compound  space group  theory  remark  result
LiBaP  No. 194  ML-r2SCAN+rVV10  without LO-TO splitting  top optical phonon 371 cm⁻¹
amorphous Si0.4Ca0.34B0.14Al0.12O1.53  -  ML-r2SCAN+rVV10  a learned potential made the glass  Young's modulus 68 GPa